# Approximate values from a learned model for materials that may not exist (not first-principles results)

SrBiO2Br (space group Cmcm, #63), point defect Pb_Bi, defect formation energy minimized over growth conditions
functional: ML-r2SCAN with HSE06 band edges
remark: further charges may be stable
formation energy with the Fermi level at midgap: -0.19 eV